At the ML-DFT-PBEsol level, a (103)-oriented Zn$_2$Ca$_2$Sr surface (I4/mmm, no. 139) shows a surface energy per unit area of 0.6 J m⁻².
At the ML-r2SCAN+rVV10 level, the (101) surface of SrF2 (Pnma) shows an ionization potential (IP) of 8.0 eV.
At the ML-RPBE level, a (211)-oriented TlNaSe$_4$ surface (Pbcm, no. 57) shows a RPBE adsorption energy of S of 0.4 eV.
According to ML-DFT-r2SCAN, RhNiGa$_2$ (R$\bar{3}$, no. 148) has an estimated bandgap of 0.0 eV.